Mg4Ta2O9 (#165), at T = 300 K by ML-r²SCAN+U => isotopically pure lattice thermal conductivity 8.1 W/(m K)
Al3SbTe3 (#25), at T = 300 K by ML-DFT (r2SCAN) => isotopically pure lattice thermal conductivity 7.0 W/(m K)
Na2La2B2TeO10 (P21/c), at 300 K by ML-DFT (r2SCAN) => isotopically pure lattice thermal conductivity 2.27 W/(m K)
Cu2ZnSiTeO3 (F222) by ML-DFT (r2SCAN) => mean lattice thermal conductivity with one isotope of each element at 300 K by the Boltzmann equation in r2SCAN 2.08 W/(m K)